compound	symmetry	system	theory	result
TaTi₄Nb₂B₁₈Te₂	P1	-	ML-r²SCAN	Pugh's ratio B/G 1.168
La₂Pd₄Cu₃	Cmce	-	ML-r²SCAN	solar-weighted absorptance of an optically thick sample 44.0 %
Nb8In2W9O40	P-4b2	-	ML-r²SCAN	total infrared absorption intensity 48288 km/mol
Sc₃AlC₃	Cmcm	-	ML-r²SCAN	electrical resistivity times electron MFP 28.0 ×10⁻¹⁶ Ω m²
Hg₂UF₂Br₄	P2₁	-	ML-r2SCAN+U	saturation magnetization 0.060 T
LaY₁₂V₁₀Si₄	P1̄	-	ML-r²SCAN	CIELAB lightness L* 76.9
V(PO4)F	C2/c	-	ML-r2SCAN+U	cv at 298 K 0.701 J/(g K)
Mg₂Si₄SnAs₆	R3̄	at T = 300 K	ML-r2SCAN+rVV10	frequency below which phonons contribute 50% of κL 40.5 1/cm
LaV₂Zn₉	R3̄m	-	ML-r²SCAN	elastic modulus c33 183 GPa
WVO₃(SbO₄)(SeO₄)	P1̄	-	ML-DD-r2SCANH with spin-orbit coupling	lowest direct band-to-band transition energy minus band gap in DD-r2SCANH 0.027 eV
ZnV₂OTe₂	I4̄m2	-	ML-r2SCAN+rVV10	E(lowest non-FM order) − E(FM) -158 meV per magnetic atom
Zr₂Co₂Si	P4/mbm	neutral missing Co atom, μ_Co at the Co-rich limit	ML-r²SCAN	change in net magnetisation 1.03 μ_B